Surrogate-model predictions

1. InTe(111)/Bi2O2Se(101) junction: ML-r2SCAN+rVV10 (remark: this method failed a lab check: work of separation) work of separation W_sep 0.56 J m⁻²
2. Fm-3m BaF2(111) on Fd-3m Si(100): ML-r2SCAN+rVV10 work of separation W_sep 0.89 J m⁻²
3. Zr5Ge3(0001)/Pt2Si3(0001) junction: ML-r2SCAN+rVV10 work of separation W_sep 3.19 J m⁻²
4. NbTe4(111)/NaBiO3(0001) junction: ML-r2SCAN+rVV10 (remark: this method failed a lab check: work of separation) work of separation W_sep 0.31 J m⁻²
5. Pnnm FeP2(010) on P3121 AlPO4(0001): ML-r2SCAN+rVV10 work of separation W_sep 1.32 J m⁻²
6. Ba3SnO(100)/Ir(100) junction: ML-r2SCAN+rVV10 work of separation W_sep 3.02 J m⁻²
7. WB2(0001)/Cs2S3(110) junction: ML-r2SCAN+rVV10 (remark: this method failed a lab check: work of separation) work of separation W_sep 1.46 J m⁻²
8. Sr3V2O8(01-12)/LiBr(110) junction: ML-r2SCAN+rVV10 work of separation W_sep 0.88 J m⁻²
9. Pt3Ge2(100)/Mo5Si3(110) junction: ML-r2SCAN+rVV10 work of separation W_sep 4.11 J m⁻²
10. Ag3Sn(100)/B6As(01-12) junction: ML-r2SCAN+rVV10 (remark: this method failed a lab check: work of separation) work of separation W_sep 2.01 J m⁻²
11. Fm-3m NiSi2(111) on P6/mmm YGa2(0001): ML-r2SCAN+rVV10 work of separation W_sep 2.76 J m⁻²
12. HfTe5(010)/Gd2BiO2(101) junction: ML-r2SCAN+rVV10 work of separation W_sep 1.01 J m⁻²